EuAu2Ge2 (#139) / ML-r²SCAN / 633 nm reflectance 46.0 %
MnRh3 (#59) / ML-r²SCAN / 633 nm reflectance 69.7 %
SrCuSn (#129) / ML-r²SCAN / 633 nm reflectance 47.8 %
BaIn2Sb (#99) / ML-r²SCAN+rVV10 / 633 nm reflectance 47.7 %
TmPdIn (P6/mmm) / ML-r²SCAN / 633 nm reflectance 54.7 %
Ba4Ga (#139) / ML-r²SCAN / 633 nm reflectance 55.4 %
CaPdAs (#216) / ML-r²SCAN+rVV10 / 633 nm reflectance 21.7 %
La12Zr3MnSn15Pt6 (#12) / ML-r²SCAN / 633 nm reflectance 50.0 %
Ba2Ag3GaBi4 (P-4m2) / ML-r²SCAN+rVV10 / 633 nm reflectance 49.0 %
BaLiInGa2P (Pnma) / ML-r²SCAN / 633 nm reflectance 48.4 %
Zr3Ga5 (P21/m) / ML-r²SCAN / 633 nm reflectance 51.7 %
Ru2CuSn (Pma2) / ML-r²SCAN / 633 nm reflectance 57.9 %
Zr3Ti4Co3PdRh (#62) / ML-r²SCAN / 633 nm reflectance 54.6 %
BaIn4Ga3 (#123) / ML-r²SCAN / 633 nm reflectance 62.9 %
Zr2Pt2Bi (#127) / ML-r²SCAN / 633 nm reflectance 59.2 %
Cr2Ga6Sn3Mo (#7) / ML-r²SCAN / 633 nm reflectance 58.9 %